Approximate values from a learned model (not first-principles results):

At the ML-r2SCAN level, the (001) surface of YbRhIn5 [P4/mmm] shows a surface energy σ of 0.93 J/m2. At the ML model of the study of adsorption in HSE06 (starting from r²SCAN's structures) level, the (101) face of monoclinic Ca3Au2Ge4 [C2/m] shows an Ead of N using HSE06 of 0.28 eV. At the ML-r²SCAN+rVV10 level, the (310) surface of Ta3Nb4W4 [C2/m] shows a work function Φ of 4.79 eV. At the ML-r²SCAN+U level, La3YPu2Co2O12 [P1] (remark: without LO-TO splitting) shows an ω_max(Γ) of 615 cm^-1.